Machine-learning estimates, not calculations

Compound & Symmetry & Case & Method & Result \\
\hline
theta-Al2O3 & C2/m & As on Al's site next to Ba on Al's site & ML-HSE06 & binding energy in the neutral charge state 2.56 eV \\
3C-SiC & F-43m & B substituting for Si immediately neighbouring Cl substituting for C & ML-HSE06 & neutral binding energy 4.03 eV \\
silicon & - & Li_i interstitial beside a Li_i interstitial & ML-HSE06 & charge-neutral pair binding energy -0.03 eV \\
periclase (MgO) & - & 1NN complex of the Ca-on-Mg substitution with the Ti_Mg substitutional defect & estimated HSE06 & binding energy for E_F pinned at the valence band's top -0.01 eV \\
α-quartz SiO2 & - & Hf substituting for Si with interstitial C as its nearest neighbour & ML-estimated HSE06 & pair binding energy for a Fermi level at mid-gap 0.7 eV \\
monoclinic HfO2 & - & Sn replacing a Hf atom next to interstitial H & ML-predicted HSE06 & reaction energy gain for Sn_Hf(0) + H_i(-1) → Sn_Hf–H_i(-1) 0.41 eV \\
alpha-GaN & - & Ag on Ga's site next to P on N's site & ML-predicted HSE06 & binding energy (positive if they attract) (between neutral defects) 1.04 eV \\
HfZrO4 & Pc & Sr_Hf substitutional defect directly beside C on the O sublattice, an ordered alloy & ML-estimated HSE06 & reaction energy gain for C_O(0) + Sr_Hf(-2) → C_O–Sr_Hf(-2) 0.5 eV \\
2H-MoS2 & P63/mmc & complex of substitutional rhenium on the molybdenum sublattice and an O_i interstitial & ML-HSE06 & energy released by the reaction Re_Mo(+1) + O_i(0) → Re_Mo–O_i(+1) 0.06 eV \\
cubic Y2O3 & - & Zr at a site normally held by Y directly beside the Sc-on-Y substitution & ML-estimated HSE06 & charge-neutral pair binding energy 0.16 eV \\
zinc-blende GaAs & - & Sc_Ga-C_i complex & surrogate HSE06 & neutral binding energy 0.39 eV \\
diamond-cubic Ge & Fd-3m & Be_i defect and the F_i defect side by side & ML-HSE06 & binding energy (attraction positive) for Be_i(+2) + F_i(-1) → Be_i–F_i(+1) 1.07 eV \\
wurtzite ZnO & P63mc & F on the O site paired with Y substituting for Zn & estimated HSE06 & binding energy, neutral complex from neutral partners -0.54 eV \\
hexagonal La2O3 & P-3m1 & nearest-neighbor pair of a Co atom at an interstitial site and a Si atom occupying a La site & surrogate HSE06 & binding energy of the -2 complex 1.07 eV \\
tetragonal SrTiO3 & - & one W atom in place of a host Ti atom immediately neighbouring N at a site normally held by O & ML-estimated HSE06 & stabilization energy of the pair in N_O(+5) + W_Ti(+2) → N_O–W_Ti(+7) -0.25 eV \\
zinc-blende GaP & - & Se on the P sublattice adjacent to the Cd-on-Ga substitution & ML-predicted HSE06 & charge-conserving binding energy for Cd_Ga(-1) + Se_P(+1) → Cd_Ga–Se_P(0) 0.58 eV \\
bixbyite In2O3 & Ia-3 & one Na atom in place of a host In atom immediately neighbouring S on the O sublattice & estimated HSE06 & binding energy (positive if they attract) (between neutral defects) 3.61 eV \\
diamond & - & complex of the Li-on-C substitution and P occupying one C site at nearest-neighbour separation & ML-estimated HSE06 & binding energy (positive if they attract) (Li_C(0) + P_C(+1) → Li_C–P_C(+1)) 1.4 eV \\
bulk 2H-WS2 & - & complex of an interstitial Mn atom and Si occupying one W site at nearest-neighbour separation & ML-estimated HSE06 & charge-conserving binding energy for Si_W(-2) + Mn_i(+2) → Si_W–Mn_i(0) 2.53 eV \\
beta-Si3N4 & P63/m & Hf_Si-Li_i complex & ML-HSE06 & binding energy (attraction positive) for Hf_Si(-1) + Li_i(-1) → Hf_Si–Li_i(-2) 0.83 eV \\